Within ML-DFT-r2SCAN, Ag$_{6}$CuS$_{5}$I (Cc) is found to have a binding energy of the hole polaron of 25.9 meV. Within ML-DFT-r2SCAN, Sr$_{2}$InAlS$_{5}$ (Cmc2$_{1}$) is found to have a binding energy of the hole polaron of 104 meV. Sr4In6O13 (Iba2) was studied in ML-DFT-r2SCAN, where its binding energy of the hole polaron equals 163 meV. Within ML-DFT-r2SCAN, Ba$_{3}$Ta$_{3}$Ga$_{2}$WO$_{15}$ (P-3m1) is found to have a binding energy of the hole polaron of 224 meV. Within ML-DFT-r2SCAN, Ca2Ti4O9F2 (C2/m) is found to have a binding energy of the hole polaron of 443 meV. Within ML-r2SCAN+rVV10 and r2SCAN, Mg$_{2}$AlBSe$_{5}$ (P-3m1) is found to have a binding energy of the hole polaron of 66 meV. double perovskite barium indium niobate was studied in ML-DFT-r2SCAN, where its binding energy of the hole polaron equals 262 meV. MgZn7Se8 (F-43m) was studied in ML-DFT-r2SCAN, where its binding energy of the hole polaron equals 32 meV.